A fitted model's guesses for known or invented materials.

[ML-r2SCAN meta-GGA] MgAs [Immm], (101) surface: mean of the two principal surface stresses (tension positive) = 0.32 N/m
[ML-r2SCAN+rVV10] CdAs2 (cadmium diarsenide) [P63/mmc], (11-20) surface: mean of the two principal surface stresses (tension positive) = 0.21 N/m
[ML-r2SCAN+rVV10] Bi2CdV6Ho10 [Cccm], (011) surface: mean of the two principal surface stresses (tension positive) = 0.66 N/m
[ML-r2SCAN meta-GGA] Cr4NbC5 [R-3m], (10-110) surface: mean of the two principal surface stresses (tension positive) = 2.69 N/m
[ML-r2SCAN meta-GGA] La5Ga4 [Pnma], (100) surface: mean of the two principal surface stresses (tension positive) = 0.81 N/m
[ML-r2SCAN meta-GGA] Ti3Ni4 [C2/c], (110) surface: mean of the two principal surface stresses (tension positive) = 1.96 N/m
[ML-r2SCAN meta-GGA] MnNiH2 [P-3m1], (10-11) surface: mean of the two principal surface stresses (tension positive) = 1.63 N/m
[ML-r2SCAN meta-GGA] CsAc2(IO6)(O2) [P2/m], (110) surface: mean of the two principal surface stresses (tension positive) = 0.47 N/m
[ML-r2SCAN meta-GGA] Co2SrAs2 [I4/mmm], (103) surface: mean of the two principal surface stresses (tension positive) = 0.35 N/m
[ML-r2SCAN+rVV10] Zr3LiK3S8 [R-3m], (0001) surface: mean of the two principal surface stresses (tension positive) = -0.21 N/m
[ML-r2SCAN meta-GGA] Sr2B2O5 (strontium pyroborate) [P-1], (10-1) surface: mean of the two principal surface stresses (tension positive) = 0.31 N/m
[ML-r2SCAN+rVV10] AgLaTeS [R-3m], (10-17) surface: mean of the two principal surface stresses (tension positive) = 0.62 N/m